At the ML-DFT (r2SCAN) level, In7 Mg4 S16 Tl1 in I4/mmm, #139 shows a bulk elastic modulus of 70 GPa.
At the ML-DFT (r2SCAN) level, Ag3 Ga1 Pd4 in I4/mmm, #139 shows a bulk elastic modulus of 143 GPa.